Learned estimates of DFT results for materials that may not exist

Crystal	Space group	Case	Functional	Migration energy barrier [eV]
NiP$_2$O$_6$ (nickel(II) metaphosphate)	C2/c	V$_{O}$ migration, ion charge: -2, path: the easiest	ML-HSE06 on a learned potential's paths	1.03
Ba5Co4BiTe3O23	P-1	Co migration by the interstitial mechanism, charge: 2, path: the easiest	ML-HSE06 on a learned potential's paths	1.03
Sr$_2$HfS$_4$	Pbca	V$_{Sr}$ migration, ion charge: 2, path: the easiest	ML-HSE06 on a learned potential's paths	0.83
Sr3CRhO6	R-3c	Sr migration by the vacancy mechanism, charge: 2, path: the easiest	ML-r2SCAN on a learned potential's paths	1.48
Be$_8$FeSe$_8$S	P-1	interstitial Se (Se$_{i}$) diffusion, path: the easiest	ML-r2SCAN on a learned potential's paths	0.49
Li$_6$O$_2$Te	Fd-3m	V$_{O}$ migration, ion charge: 1, path: the easiest	ML-r2SCAN on a learned potential's paths	1.92
Ta$_4$Si$_3$O$_{16}$	I-43m	V$_{O}$ migration, ion charge: -2, path: the easiest	ML-HSE06 on a learned potential's paths	1.08
Mg$_4$ZnS$_5$	P2$_1$	interstitial Zn (Zn$_{i}$) diffusion, ion charge: 1, path: the easiest	ML-r2SCAN on a learned potential's paths	0.71
YGe$_3$	I4/mmm	V$_{Ge}$ migration, path: the easiest	ML-r2SCAN on a learned potential's paths	0.33
InRe$_3$N$_6$	P-62m	V$_{N}$ migration, path: the easiest	ML-r2SCAN on a learned potential's paths	2.20
HgNi$_2$O$_3$	R-3m	V$_{Ni}$ migration, ion charge: 2, path: the easiest	ML-HSE06 on a learned potential's paths	1.17
Zn$_8$TeS$_7$	R-3	interstitial Zn (Zn$_{i}$) diffusion, ion charge: 2, path: the easiest	ML-r2SCAN on a learned potential's paths	0.58
orthorhombic Pd2PrSi	#62	Pd hopping between interstitial positions, path: the easiest	ML-r2SCAN on a learned potential's paths	0.29
BeWSiO$_6$	P312	V$_{Si}$ migration, ion charge: 2, path: the easiest	ML-HSE06 on a learned potential's paths	2.54
Li2SbNbO6	R3	Li migration by the vacancy mechanism, charge: 1, path: the easiest	ML-HSE06 on a learned potential's paths	1.29
Li$_9$Ta$_3$Pt$_2$O$_{16}$	I4$_1$/a	V$_{Li}$ migration, ion charge: 1, path: the easiest	ML-HSE06 on a learned potential's paths	0.68